Estimates from a network trained on simulations for materials that may not exist:

ML-r²SCAN+rVV10 gives Ba3PbBi6Se13 (P2_1/m, monoclinic) an estimated direct band gap with SOC of 0.48 eV.
ML-r²SCAN+U and HSE06 predicts that BeHf4O8 (Cm) has a magnitude of the hydrostatic piezoelectric coefficient d_h of 3.17 pC/N.
ML-DFT (r2SCAN) gives CaMgNi2 (P4/mmm) an absorption cross section per unit volume of a small sphere in water from 400 to 700 nm of 25.7 μm²/μm³.
ML-r²SCAN+rVV10 with HSE06 band edges predicts that Te vacancy in KAc2SbTe2 (P-3m1) (in the growth that favours it most) (remark: further charges may be stable) has a formation energy in the -1 charge state with the Fermi level at the valence band maximum of 3.04 eV.
ML-r²SCAN+U predicts that Ba2MnHfO6 (P-3, trigonal) has an effective hole mass parallel to the ab plane of 2.99 m_0.
ML-DFT (r2SCAN) gives Na2V2O5F2 (C2/c, monoclinic) a CB1–CB2 separation of 0.04 eV.
ML-DFT (r2SCAN) gives IrRh5Au2 (I4/mmm, tetragonal) a C11 of 364 GPa.
ML-r²SCAN+rVV10 gives AlSb (P6_3mc, hexagonal) (absolute temperature 300 K) a lattice thermal conductivity along [001] of 43 W/(m K).
ML-DFT (r2SCAN) gives La3Nb8Ag (Cm) a reflectance at 650 nm of 63.4 %.
ML-r²SCAN+rVV10 predicts that BiCl (C2/m, monoclinic) (absolute temperature 300 K) has a median free path of the heat carriers of 9.2 nm.
ML-DFT (r2SCAN) predicts that GdTl3O6 (Ia-3, cubic) has a J_s of 0.220 T.
ML-DFT (r2SCAN) gives Cs3(Bi12H12)Cl (R-3m, rhombohedral) (absolute temperature 300 K) a median lifetime of heat-carrying phonons of 9.6 ps.